Values estimated by a neural network (not calculations):

According to ML-r²SCAN, VCdRhGa (P-43m) has a formation energy per atom of -0.26 eV atom⁻¹.
At the ML-r2SCAN+rVV10 with HSE06 band edges level, Ru(0001) bonded to SrF2(111) shows an n-type Schottky barrier height of 3.51 eV.
At the ML-r²SCAN level, the (201) face of Rh5TaTi2 (Pbam) shows an E_vac − EF of 4.69 eV.
At the ML-HSE06 with spin-orbit coupling where it matters, over all directions level, sodium metaniobate (Cmcm) shows a me* of 0.51 m_0.
According to ML-r2SCAN with hybrid band edges, an a-Ta0.7Hf0.3O2.2/4H-SiC gate stack (remark: a learned potential made the glass; this method failed a lab check) has a conduction band offset (Ta0.7Hf0.3O2.2 relative to 4H-SiC) of 0.43 eV.
According to ML-r²SCAN, the Rh(Pt) alloy at 650 K has a grain boundary segregation free energy of -0.22 eV.
According to ML-r2SCAN+rVV10 with HSE06 band edges, the Pd5B2(11-1)/LaCuO2(01-12) interface (remark: this method failed a lab check) has an n-type Schottky barrier height of 1.80 eV.
At the ML-r²SCAN level, amorphous Y72Ge18Ir10 oxide (remark: a learned potential made the glass) shows a formation energy of -3.14 eV atom⁻¹.
According to ML-r²SCAN, the (111) face of Se4Ti2Zn (Fd-3m) has an E_surf of 0.61 J m⁻².
At the ML-r²SCAN level, glassy Co82Ga8B6Ca4 (remark: a learned potential made the glass) shows a formation energy of 0.07 eV atom⁻¹.
According to an ML model of a learned potential, amorphous Sb55Al45 oxynitride with 40% N has a mass density of 4.54 g/cm3.
According to ML-r²SCAN, a dilute Co impurity in wolfram has a solution enthalpy referenced to the pure solute element of 1.19 eV.